compound & symmetry & theory & result \\
\hline
(110)-oriented monoclinic BiSb₂Sc₄Te surface & P2/m & ML-r²SCAN & surface formation energy 0.81 J m⁻² \\
cubic GdMg₃ & Fm3̄m & ML-r²SCAN & modulus of rigidity 29.6 GPa \\
(101)-oriented tetragonal Ir₂P₂Zr surface & I4/mmm & ML-r²SCAN & work function 4.78 eV \\
(101̄1)-oriented trigonal CuNiSb₂ surface & P3̄m1 & ML-r²SCAN & surface formation energy 0.82 J m⁻² \\